ML-r2SCAN+rVV10 predicts that AgMg(110) on LiCl(110) (rock salt structure) (remark: this method failed a lab check) has an ideal work of separation of 0.4 J/m^2.
ML-r²SCAN gives magnesium hafnium nitride (Mg$_{4}$HfN$_{4}$) (C2/c) a bulk modulus B of 121 GPa.